Machine-learning estimates, not calculations

When YSe(100) [Fm$\bar{3}$m] on a CuAl(001) [C2/m] substrate is calculated with estimated r2SCAN+rVV10, the separation work is 1.71 J/m2. When Tm(0001) [P6$_3$/mmc] on a LiGa(110) [Fd$\bar{3}$m] substrate is calculated with estimated r2SCAN+rVV10, the separation work is 2.2 J/m2. We ran estimated r2SCAN+rVV10 on CaCd$_2$Sb$_2$(0001) [P$\bar{3}$m1] on a SiO$_2$(01$\bar{1}$1) [P3$_2$21] substrate and found that its separation work is 0.79 J/m2. We ran estimated r2SCAN+rVV10 on Cu(111) [Fm$\bar{3}$m] on a MgPSe$_3$(0001) [R$\bar{3}$] substrate (remark: this method failed a lab check: work of separation) and found that its separation work is 0.5 J/m2.